C21H12F3NO3 (space group P-1) by ML-r2SCAN+rVV10 and HSE06 -> ε∞ 3.07